ML estimates for real and hypothetical materials (not simulated directly):

When the lutetium gold oxide LuAu2O4 (C222_1) is calculated with ML-DFT (r2SCAN), the vibrational free energy (600 K) is -83 meV/atom.
We ran ML-r2SCAN+rVV10 on the barium silver actinium telluride BaAgAcTe3 (P2_1/m) and found that its vibrational free energy (600 K) is -258 meV/atom.
We ran ML-DFT (r2SCAN) on the barium erbium oxide Ba3Er4O9 (R32) and found that its vibrational free energy (600 K) is -115 meV/atom.
When the strontium tantalum titanium fluoride SrTaTiF11 (P2_1/m) is calculated with ML-DFT (r2SCAN), the vibrational free energy (600 K) is -86 meV/atom.
We ran ML-DFT (r2SCAN) on AlB3C3 (C2/m) and found that its vibrational free energy (600 K) is 84 meV/atom.
When the manganese thorium sulfide MnThS3 (Pnma) is calculated with ML-DFT (r2SCAN), the vibrational free energy (600 K) is -148 meV/atom.
When the gold aluminum selenide AuAlSe2 (I2_12_12_1) is calculated with ML-DFT (r2SCAN), the vibrational free energy (600 K) is -184 meV/atom.
We ran ML-r2SCAN+rVV10 on the barium strontium gallium arsenide Ba2SrGa2As4 (C2/m) and found that its vibrational free energy (600 K) is -202 meV/atom.
When Au5IO4F18 (R3c) is calculated with ML-r2SCAN+rVV10, the vibrational free energy (600 K) is -103 meV/atom.
When LaInSe3O3F2 (C2/m) is calculated with ML-DFT (r2SCAN), the vibrational free energy (600 K) is -122 meV/atom.
We ran ML-r2SCAN+rVV10 on BaSr4Be4AsN5 (P4/mbm) and found that its vibrational free energy (600 K) is -63 meV/atom.
When the strontium nickel fluoride SrNiF4 (Cmmm) is calculated with ML-r2SCAN+U, the vibrational free energy (600 K) is -105 meV/atom.